These calculated values have been blurred a little, so none is exact.

The separation work for Ama2 Sr2SnS4(100) on Fm-3m PbSe(110), according to approximate r2SCAN+rVV10, is 0.41 J/m2.
The value we adopt for the approximate r2SCAN+rVV10 with HSE06 band edges conduction-band offset (ZnTiO₃ minus GeSe) of a ZnTiO₃ (0001)/GeSe (100) heterostructure is 1.38 eV.
Applied to diffusion of La-site Ga via La vacancies in hexagonal La₂O₃ (q=-3), approximate r2SCAN gives the highest solute-jump saddle-point energy Esp as about 1.5 eV.
Here the rigid work of separation for Sr₃Ni deposited on SiO₂ (remark: a learned potential made the glass) is given by approximate r2SCAN as about 2.4 J/m2.
The approximate HSE06+SOC functional places the conduction-band offset (InAs₀.₃₁₂₅P₀.₆₈₇₅ minus In₀.₈₁₂₅Ga₀.₁₈₇₅P) for In0.8125Ga0.1875P/InAs0.3125P0.6875 on InP(001) at about -0.05 eV.
The approximate HSE06 prediction for the donor ionization energy (+/0) of a Zn vacancy defect neighboring a Si-for-Zn substitution in wurtzite ZnO is about 2.13 eV.
Entry for an InGaP₂ (100) [zincblende (110)]/BaTi₂O₅ (10-1) heterostructure: approximate r2SCAN+rVV10 with HSE06 band edges conduction-band offset (InGaP₂ minus BaTi₂O₅) = 1.2 eV.
At the approximate r2SCAN level, the 3D migration energy barrier Em for diffusion of Nb-site Mo via Nb vacancies in bcc Nb is about 1.12 eV.
